Estimated by a model fitted to DFT

Crystal  Symmetry  Case  Method  Result
α-Al2O3  -  W at an Al site next to a vacant O site  ML-estimated HSE06  binding energy of the neutral pair 1.69 eV
zinc-blende ZnS  F-43m  first-neighbour pair formed by F at a site normally held by S and B substituting for Zn  ML-HSE06  fixed-charge binding energy (q = +2) 0.09 eV